Rough figures, taken from calculations and perturbed at random.

Approximate r2SCAN+rVV10 with HSE06 band edges conduction band lineup (Ba3V2O8 measured from SnSe2) for R-3m Ba3V2O8(0001) on P-3m1 SnSe2(0001): 3.94 eV.
For the BAs (110)/SiGe (110) heterojunction, approximate r2SCAN+rVV10 with HSE06 band edges gives the conduction band lineup (BAs measured from SiGe) as about 0.7 eV.
Within the approximate r2SCAN+rVV10 with HSE06 band edges approximation, the conduction band lineup (CsHgF3 measured from MgF2) for the CsHgF3 (100)/MgF2 (100) heterojunction takes the value about -5.83 eV.
Estimated conduction band lineup (Sr2In2O5 measured from SrZrO3) for the Sr2In2O5 (100)/orthorhombic SrZrO3 (010) heterojunction (approximate r2SCAN+rVV10 with HSE06 band edges): -3.5 eV.
Turning to the YOF (0001)/Bi2O2Se (101) heterojunction, the approximate r2SCAN+rVV10 with HSE06 band edges conduction band lineup (YOF measured from Bi2O2Se) amounts to about 3.40 eV.
Approximate r2SCAN+rVV10 with HSE06 band edges conduction band lineup (InS measured from BaBiO3) for the InS (101)/BaBiO3 (001) heterojunction: about 0.97 eV.
In this work, the conduction band lineup (GeO2 measured from MoS2) for P3121 GeO2(10-10) on P63/mmc MoS2(0001) at the approximate r2SCAN+rVV10 with HSE06 band edges level is 1.47 eV.
Here the conduction band lineup (Ca3VN3 measured from MnO2) for the Ca3VN3 (001)/MnO2 (101) heterojunction is given by approximate r2SCAN+rVV10 with HSE06 band edges as 1.0 eV.
Checked the approximate r2SCAN+rVV10 with HSE06 band edges conduction band lineup (La2O3 measured from BaMg2Bi2) for the cubic La2O3 (110)/BaMg2Bi2 (10-11) heterojunction and got 0.30 eV.
The conduction band lineup (PbTe measured from InGaP2) for the PbTe (110)/InGaP2 (112) [zincblende (110)] heterojunction, according to approximate r2SCAN+rVV10 with HSE06 band edges, is about -1.26 eV.
Applied to the Lu2Si2O7 (110)/cubic ZnS (110) heterojunction, approximate r2SCAN+rVV10 with HSE06 band edges gives the conduction band lineup (Lu2Si2O7 measured from ZnS) as 1.07 eV.
